Machine-learning estimates, not calculations

{"compound": "bixbyite Y2O3", "system": "hafnium diffusing interstitially, q = +2", "method": "surrogate hybrid DFT (HSE06)", "migration barrier [eV]": 2.2}